Bi3LuS6 (space group P21/m) / ML-HSE06 / estimated bandgap energy 1.8 eV
BiCs2RbTe3 (space group Pnma), (111) facet / ML-r2SCAN+rVV10 / γ_surf 0.2 J/m²
FeGeIr7Ru2Y2 (space group R-3m), (01-12) facet / ML-RPBE / sulfur adsorption energy calculated with the RPBE functional -2.4 eV
Ga2O3 (gallium oxide) (space group Pbcn), O-site As / ML-HSE06 (remark: further charges may be stable) / (0/-1) level relative to the valence band maximum 3.3 eV